1. Cu2 Mg1 Pd4 [#164]: ML-r2SCAN transverse sound speed 2.3 km/s